Dy4Ir7Ge6 (Im-3m), (211) surface; ML-r2SCAN meta-GGA; surface energy 1.83 J/m²
monoclinic Y4Ga2O9(100) (P2_1/c); ML-r2SCAN meta-GGA; surface energy 1.20 J/m²
triclinic SrPbO3(110) (P-1); ML-r2SCAN meta-GGA; surface energy 0.63 J/m²
ScAsO3 (C2/c), (10-1) surface; ML-r2SCAN meta-GGA; surface energy 0.56 J/m²
tetragonal Sc3As(100) (P4_2/n); ML-r2SCAN+rVV10; surface energy 1.48 J/m²
tetragonal AgCuHgSiTe4(110) (I-4); ML-r2SCAN+rVV10; surface energy 0.50 J/m²
monoclinic CaLaAl3O7(11-2) (P2_1); ML-r2SCAN meta-GGA; surface energy 1.31 J/m²
triclinic V11Se16(100) (P-1); ML-r2SCAN+rVV10; surface energy 0.58 J/m²